Approximate values: calculated results with some random noise added.

The approximate HSE prediction for the migration barrier for 3D diffusion of F migration by the interstitial mechanism in Sc2O3 (Ia-3, bixbyite, charge -1) is about 2.22 eV.
For reference, the approximate r2SCAN (VASP, unrelaxed, k points: 4, spin orbit: False) ΔSBH for electrons for a-Ti0.50Si0.50/Si (contact sample 11, dopant: In_Si, plane 3, site 1, NN: 4 Si) is 0.23 eV.
Property: solute–vacancy pair binding energy (negative = repulsive); system: Au migration by the vacancy mechanism in Ag (Fm-3m, fcc, on Ag's site, paired with a vacancy of Ag); approximate r²SCAN value: about -0.01 eV.
The approximate HSE prediction for the energy change on moving the impurity from bulk germanium to the interface of Mg replacing Ge or Si at the interface between Ge and the Si(001) substrate (sheet concentration of 1.69×10¹⁴ atoms/cm²) is about 0.04 eV.
